These calculated values have been blurred a little, so none is exact

With approximate HSE06, we obtain for interstitial sulfur (Sᵢ) diffusion in θ-aluminum(III) oxide (q = -2) a migration barrier along [0 1 0] of 1.9 eV.
Calculations on the iron–vacancy pair moving on the gallium sublattice in wurtzite gallium mononitride (q = -3, unpaired electrons: 5) with approximate r2SCAN yield a (0 0 1) in-plane migration barrier of 2.1 eV.
With approximate r2SCAN, we obtain for interstitial iron (Feᵢ) diffusion in ordered zinc-blende As₂GaIn (q = +1, unpaired electrons: 3) (remark: The search reached its limit of time before it had tried every likely hop, so a lower path is likelier than usual) a (0 0 1) in-plane migration barrier of 0.25 eV.
With approximate HSE06, we obtain for interstitial silver (Agᵢ) diffusion in fluorite-type calcium difluoride (q = 0, unpaired electrons: 1) an Em (3D) of 1.41 eV.